README: all listed values are machine-learned estimates of what the stated method would give and should not be cited as calculations or measurements. Some random noise has been added.

With exchange and correlation described by estimated DFT-HSE06, the binding energy (positive if they attract) (between neutral defects) for Cd on Ge's site next to O on Ge's site in zinc-blende SiGe (F-43m, an ordered alloy) is 1.48 eV.
Question: For the Ta–vacancy pair in α-germanium, what is the binding energy (positive if they attract) (between neutral defects) in estimated DFT-HSE06? Answer: 2.58 eV.
Turning to hafnium at an interstitial site attached to a vacancy whose nearest neighbours include four As in diamond-cubic Ge (Fd-3m) (remark: all defects neutral), the estimated DFT-HSE06 stepwise interstitial binding energy amounts to 1.82 eV.
Based on estimated DFT-HSE06, the pairing energy (neutral pair from neutral constituents, positive means attraction) for the vacancy-S pair (V_Ge–S_Ge) in zinc-blende SiGe (F4̄3m, compositionally ordered alloy) is estimated at 2.5 eV.
For the binding energy (positive if they attract) (between neutral defects) for an aluminum interstitial defect neighboring a substitutional ruthenium impurity in diamond cubic silicon, the estimated DFT-HSE06 value is 2.29 eV.
